Estimated by a model fitted to DFT

The complex formed by a Te dopant on an O site and a Sb dopant on an In site (TeO–SbIn) in monoclinic InGaZnO₄ [P2/m] (atomically ordered alloy) was studied in estimated DFT-HSE06, where its binding energy (positive if they attract) (Fermi level at mid-gap) equals 0.02 eV. The complex formed by a K interstitial defect and a Be dopant on a Si site (Kᵢ–Be_Si) in low quartz (SiO₂) was studied in surrogate DFT-HSE06, where its binding energy (positive if they attract) (between neutral defects) equals 7.33 eV. The complex formed by a Ti dopant on a Hf site and a Ta dopant on a Hf site (TiHf–TaHf) in polar orthorhombic HfO₂ [Pca2₁] was studied in surrogate DFT-HSE06, where its binding energy (positive if they attract) (Fermi level at mid-gap) equals 0.15 eV. Within ML-predicted DFT-HSE06, the complex formed by a P dopant on an O site and a P dopant on an Al site (PO–PAl) in corundum (Al₂O₃) is found to have a binding energy (positive if they attract) (P_Al(+2) + P_O(+5) → P_Al–P_O(+7)) of -2.17 eV.